Compound; Symmetry; System; Method; Remark; Result
ScPd2Ga on Si(001), with segregated P; -; -; ML-r2SCAN; -; interface energy 0.4 J/m²
Fm-3m CaF2(111) on Pn-3m Cu2O(110), fit 2; -; -; ML-r2SCAN+rVV10 with HSE06 band edges; -; valence offset (film less substrate) -5.1 eV
rhombohedral NaBi2FeO6; R3, #146; -; ML-r2SCAN+U; -; electron effective mass 1.1 electron masses
Cs2PbS3; C2/m; (10-1) surface; ML-r2SCAN; -; surface energy 0.1 J/m²
PdGa5 in contact with GaAs(110); -; -; ML-r2SCAN; -; interface energy 0.6 J/m²
cubic Li2PdGa; F-43m, #216; (211) facet; ML-r2SCAN+rVV10; -; surface energy 1.2 J/m²
monolayer BiOI on NiSi2(111); -; -; ML-r2SCAN+rVV10; -; unrelaxed work of separation 0.3 J/m²
cubic BaSiO3; Pm-3m, #221; (110) facet; ML-r2SCAN+rVV10; -; surface energy 0.7 J/m²
triclinic Cu2WO4; P-1, #2; N(O) center, at the defect's most favorable μ limit; ML-r2SCAN with HSE06 band edges; further charges may be stable; formation energy with Fermi level in mid gap 2.4 eV
a-InAsTe (atomic ratio In:As:Te = 11:10:79); -; -; ML-r2SCAN with HSE06's shift; "a learned potential made the glass; this method failed a lab check"; estimated Tauc gap 0.6 eV
amorphous Ta55Al21Cr12Zr12 oxide; -; -; ML-r2SCAN; a learned potential made the glass; static dielectric constant 16
orthorhombic GdF3; Pcca, #54; at T = 300 K; ML-r2SCAN; -; isotopically pure lattice thermal conductivity 4 W/(m K)
amorphous Zr58La29Hf13 oxide; -; -; ML-r2SCAN+rVV10; a learned potential made the glass; formation energy -3.7 eV/atom
monoclinic Mg2HgTe3; Cc, #9; (010) facet; ML-r2SCAN; -; adsorption energy of N by r2SCAN 1.5 eV
a-Al–Sc–O–N (23.1 at.% Al, 21.3 at.% Sc, 33.3 at.% O and 22.2 at.% N); -; -; ML-r2SCAN; a learned potential made the glass; static dielectric constant 16
orthorhombic Cr3Ga15Ir5; Pmm2, #25; (111) facet; ML-r2SCAN; -; adsorption energy of C by r2SCAN 2.5 eV